Q: What does ML-r²SCAN give for KSrScMoO6 (F-43m) (temperature: 300)?
A: The mean lattice thermal conductivity with one isotope of each element at 300 K by the Boltzmann equation in r2SCAN is 3.5 W/(m K).

Task: estimate the ML-r²SCAN result for monoclinic ZrLi$_2$K$_2$O$_4$ (C2/m, monoclinic) (calculated at 300 K).
Answer: isotopically pure lattice thermal conductivity 3.21 W/(m K)

Task: estimate the ML-r2SCAN+rVV10 result for monoclinic GaTeSe$_2$ (Pm, monoclinic) (temperature: 300).
Answer: mean lattice thermal conductivity with one isotope of each element at 300 K by the Boltzmann equation in r2SCAN 2.24 W/(m K)

Q: What does ML-r²SCAN give for tetragonal InAgMg$_2$O$_4$ (P4/mmm, tetragonal)?
A: The mean lattice thermal conductivity with one isotope of each element at 300 K by the Boltzmann equation in r2SCAN is 18.1 W/(m K).

Q: What does ML-r2SCAN+rVV10 give for triclinic GaS$_2$ (P$\bar{1}$, triclinic) (calculated at 300 K)?
A: The isotopically pure lattice thermal conductivity is 6.6 W/(m K).

Q: What does ML-r²SCAN give for LiDyO2 (Pnma) (at 300 K)?
A: The isotopically pure lattice thermal conductivity is 5.9 W/(m K).

Task: estimate the ML-r²SCAN result for orthorhombic Al$_2$Y$_4$O$_9$ (Pbcn, orthorhombic).
Answer: mean lattice thermal conductivity with one isotope of each element at 300 K by the Boltzmann equation in r2SCAN 2.85 W/(m K)

Q: What does ML-r²SCAN give for Rb2ZrSi3O9 (P63/m) (at 300 K)?
A: The isotopically pure lattice thermal conductivity is 1.84 W/(m K).

Task: estimate the ML-r2SCAN+rVV10 result for orthorhombic ordered Cs$_{0.5}$K$_{0.5}$AuSe (Amm2, orthorhombic) (calculated at 300 K).
Answer: isotopically pure lattice thermal conductivity 0.56 W/(m K)

Q: What does ML-r²SCAN give for triclinic AcSbO$_4$ (P$\bar{1}$, triclinic)?
A: The mean lattice thermal conductivity with one isotope of each element at 300 K by the Boltzmann equation in r2SCAN is 2.98 W/(m K).

Task: estimate the ML-r²SCAN result for tetragonal HgSn$_6$Be$_3$Ti$_2$Mg$_4$P$_{16}$ (I$\bar{4}$, tetragonal) (calculated at 300 K).
Answer: isotopically pure lattice thermal conductivity 8.3 W/(m K)

Q: What does ML-r²SCAN give for tetragonal Be$_4$TeO$_7$ (P4$_2$/mnm, tetragonal) (calculated at 300 K)?
A: The isotopically pure lattice thermal conductivity is 61 W/(m K).

Task: estimate the ML-r2SCAN+U result for triclinic Mo$_2$Mn$_2$LaSr$_3$Se$_{12}$ (P1, triclinic) (calculated at 300 K).
Answer: isotopically pure lattice thermal conductivity 0.83 W/(m K)

Q: What does ML-r²SCAN give for orthorhombic InLiO$_2$ (Cmcm, orthorhombic)?
A: The mean lattice thermal conductivity with one isotope of each element at 300 K by the Boltzmann equation in r2SCAN is 14.5 W/(m K).

Q: What does ML-r²SCAN give for orthorhombic Mg$_4$CuCrSe$_6$ (Fddd, orthorhombic) (temperature: 300)?
A: The mean lattice thermal conductivity with one isotope of each element at 300 K by the Boltzmann equation in r2SCAN is 2.29 W/(m K).

Q: What does ML-r²SCAN give for rhombohedral WSr$_3$O$_6$ (R$\bar{3}$, rhombohedral)?
A: The mean lattice thermal conductivity with one isotope of each element at 300 K by the Boltzmann equation in r2SCAN is 5.6 W/(m K).

Q: What does ML-r²SCAN give for orthorhombic LaPSe (Pnma, orthorhombic) (calculated at 300 K)?
A: The isotopically pure lattice thermal conductivity is 4.8 W/(m K).

Q: What does ML-r²SCAN give for orthorhombic ordered Ca$_{0.5}$Sr$_{0.5}$Cu$_2$O$_4$ (Cmmm, orthorhombic) (temperature: 300)?
A: The mean lattice thermal conductivity with one isotope of each element at 300 K by the Boltzmann equation in r2SCAN is 11.1 W/(m K).

Q: What does ML-r²SCAN give for orthorhombic ordered CdSe$_{0.2}$S$_{0.8}$ (Cmc2$_1$, orthorhombic) (temperature: 300)?
A: The mean lattice thermal conductivity with one isotope of each element at 300 K by the Boltzmann equation in r2SCAN is 6.8 W/(m K).

Task: estimate the ML-r²SCAN result for triclinic C$_8$H$_{10}$CoN$_4$O$_6$S$_2$ (P$\bar{1}$, triclinic) (calculated at 300 K).
Answer: isotopically pure lattice thermal conductivity 2.11 W/(m K)

Task: estimate the ML-r2SCAN+rVV10 result for orthorhombic Bi$_2$Hg$_2$BeAs$_4$ (Cmc2$_1$, orthorhombic).
Answer: mean lattice thermal conductivity with one isotope of each element at 300 K by the Boltzmann equation in r2SCAN 0.72 W/(m K)

Q: What does ML-r²SCAN give for monoclinic Na$_6$Ge$_2$O$_7$ (P2$_1$/c, monoclinic) (calculated at 300 K)?
A: The isotopically pure lattice thermal conductivity is 1.98 W/(m K).

Q: What does ML-r²SCAN give for monoclinic B$_2$Te$_3$ (Cc, monoclinic)?
A: The mean lattice thermal conductivity with one isotope of each element at 300 K by the Boltzmann equation in r2SCAN is 14.4 W/(m K).

Task: estimate the ML-r²SCAN result for orthorhombic Ta$_3$Sc$_5$N$_{10}$ (Pmmn, orthorhombic) (calculated at 300 K).
Answer: isotopically pure lattice thermal conductivity 9.4 W/(m K)